ML estimates for materials that may not exist (not first-principles results)

ML-r2SCAN gives BaTiTeSe6 (P312) a zero point energy of 23.4 meV/atom.
ML-r2SCAN predicts that Sc4MgSnO (No. 63) has a unscreened plasma energy of free electrons of 1.92 eV.
ML-r2SCAN gives TaReB (No. 46) a highest plasma frequency of 4.10 eV.
ML-r2SCAN gives Mn5FeBi6 (No. 148) a vibrational free energy (298 K) of -59 meV/atom.
ML-r2SCAN+SOC gives MgAgScS3 (No. 31) a valence spin splitting of 0.05 meV.
ML-r2SCAN+U predicts that CrV3O8 (Cm) has an electron density of states mass of 6.6 m_e.
ML-r2SCAN predicts that YRuAl3 (No. 221) has a unscreened plasma energy of free electrons of 3.50 eV.
ML-r2SCAN gives Mg4ZnIr3 (No. 25) a longitudinal sound speed of 4.46 km/s.
ML-r2SCAN shifted to the HSE06 gap predicts that Ba2MgH6 (No. 164) has an onset of direct absorption at 10 per μm of 4.53 eV.
ML-r2SCAN predicts that Rb4KPu3O12 (No. 229) (at 300 K) has a median free path (heat carriers) of 11.7 nm.
ML-HSE06 predicts that Mg2HgF6 (No. 162) has an estimated band gap with spin-orbit coupling of 5.03 eV.
ML-r2SCAN gives LiAlCr4Ga6Se17 (No. 8) a hole density of states mass of 2.76 m_e.
ML-r2SCAN gives ScFeRhIr (No. 216) a least unscreened plasma energy over polarisations of 3.58 eV.
ML-r2SCAN gives Sr4Zr4Ru12Pt5W15 (No. 119) an absorption of a small sphere in water (700 to 1350 nm) of 3.85 μm²/μm³.
ML-r2SCAN gives Ti5Au4In (No. 123) an interband ε2 (0.5 eV) of 52.
ML-r2SCAN+rVV10 gives InHBrCl (No. 160) an electron mass (along c) of 0.61 m_e.